According to ML-r2SCAN with hybrid band edges, an InGaAs2 channel with an Al0.7Y0.3O1.5 dielectric (remark: a learned potential made the glass; this method failed a lab check) has an electron barrier of 2.95 eV.

According to ML-r2SCAN+rVV10, Fm-3m Cu(111) on Pbcm TlF(100) (remark: this method failed a lab check) has a work of separation of 0.59 J/m².

According to ML-r2SCAN+U, Mn4Be3Ge3O12Se (P-43n) has an estimated band gap of 3.11 eV.

According to an ML model of the study of a defect (r2SCAN+rVV10, against HSE06's band edges), interstitial F in IrAsS (P213) (remark: further charges may be stable) has a defect's formation energy in mid-gap, under the growth that favours it of 2.56 eV.

According to ML-r2SCAN+rVV10, a film of Cu (111) on Mo-terminated tungsten carbide-type MoC (0001) (remark: this method failed a lab check) has a work of separation of 3.99 J/m².

According to ML-HSE, substitutional N on the O site in WCu2O4 (P-1) (remark: further charges may be stable) has a transition level above valence band (0/-1) of 0.62 eV.

According to ML-r²SCAN, a (10-1)-oriented surface of TiRb2Si6O15 (Cc) (from the bulk band edges) has an ionization potential of 7.37 eV.

At the ML-r²SCAN level, a neutral N vacancy in Ge3VN2 (Cmcm) (N-rich) shows a formation energy of 1.67 eV.

According to ML-B3LYP, Au2Zn21Be7S29 (I-4) (remark: without LO-TO splitting) has a highest zone-center phonon frequency of 545 cm⁻¹.

At the ML-HSE level, BiIn16SbAs14 (I4/m) shows an estimated band gap of 0.00 eV.

According to ML-r²SCAN, AlSn2Li (Fm-3m) has a shear modulus of 12.4 GPa.

At the ML model of a learned potential level, amorphous Y0.63Ti0.26Si0.11O1.685 shows a density of 4.68 g/cm³.

At the ML-HSE level, a neutral O vacancy in C27H41NO8S (P1) (O-rich) shows a formation energy of 1.85 eV.

According to ML-HSE, a (001)-oriented surface of Ag4P2O7 (C2/c) (from the bulk band edges) has an ionization potential of 6.85 eV.

At the ML-r²SCAN level, Ti3Sr4O10 (Fmm2) (at 300 K) shows an isotopically pure lattice thermal conductivity of 3.5 W/(m K).

At the ML-QSGW level, IrInS3 (R-3) shows an estimated band gap of 1.84 eV.